These calculated values have been blurred a little, so none is exact.

For the RbH (100)/CdP2 (100) heterointerface, the approximate r2SCAN+rVV10 with HSE06 band edges conduction band offset E_c(RbH) − E_c(CdP2) is 0.3 eV.
Within the approximate HSE approximation, the (+/0) donor level below the conduction band for silicon incorporated on the aluminum sublattice next to magnesium incorporated on the aluminum sublattice in rhombohedral lanthanum aluminate takes the value 4.8 eV.
The entry for Cu in Pd at 750 K records the approximate r²SCAN GB segregation free energy as about 0.0 eV.
[approximate HSE] The pairing energy for E_F at midgap (positive if bound) for tungsten incorporated on the molybdenum sublattice next to fluorine incorporated on the sulfur sublattice in molybdenite (molybdenum disulfide) (P6_3/mmc, hexagonal) is about 0.32 eV.
